Machine-learning estimates, not calculations

ML-predicted DFT-HSE06 gives La on Zr's site next to interstitial Na in HfZrO4 (space group Pc) (an ordered alloy) an association energy (energy released on pairing) for La(Zr)⁺¹ + Naᵢ⁺¹ → (La(Zr)-Naᵢ)⁺² of 0.08 eV.
ML-estimated DFT-HSE06 predicts that a defect pair of Al-site Ge and Ni at an interstitial site (Ge(Al)–Niᵢ) in wurtzite AlN (space group P6₃mc) has an association energy (energy released on pairing) for Ge(Al)⁺¹ + Niᵢ⁺¹ → (Ge(Al)-Niᵢ)⁺² of -0.63 eV.
ML-DFT-HSE06 gives a defect pair of Al-site Ge and La-site Mg (Ge(Al)–Mg(La)) in rhombohedral AlLaO₃ (space group R3̄c) an association energy (energy released on pairing) for Ge(Al)⁰ + Mg(La)⁻¹ → (Ge(Al)-Mg(La))⁻¹ of 0.15 eV.
surrogate DFT-HSE06 gives a defect pair of Ga-site Y and a N monovacancy (Y(Ga)–V(N)) in wurtzite GaN an association energy (energy released on pairing) for Y(Ga)⁰ + V(N)⁺¹ → (Y(Ga)-V(N))⁺¹ of 0.46 eV.